Surrogate-model predictions

ML-predicted HSE06 predicts that Zr on the Hf sublattice paired with an interstitial Cu atom at nearest-neighbour distance in polar orthorhombic HfO2 in Pca21 has a binding energy of the +1 complex of 0.05 eV.